ML estimates for possibly hypothetical materials (not simulated directly)

formula & symmetry & case & theory & remark & transition level above valence band (0/-1) [eV] \\
\hline
SnCd2SiAs4 & I-4, tetragonal & Li incorporated on the Cd sublattice (Li_Cd) & ML-r²SCAN+rVV10 with HSE06 band edges & further charges may be stable & 0.02 \\
Bi2ZnRa2 & Ibam, orthorhombic & Ge incorporated on the Bi sublattice (Ge_Bi) & ML-r²SCAN+rVV10 with HSE06 band edges & further charges may be stable & 0.07 \\
As2Te3 & C2/m, monoclinic & Te on the As site (Te_As) & ML-hybrid DFT (HSE06) & further charges may be stable & 0.64 \\
MgB9N & R-3m, rhombohedral & C incorporated on the N sublattice (C_N) & ML-hybrid DFT (HSE06) & further charges may be stable & 1.51 \\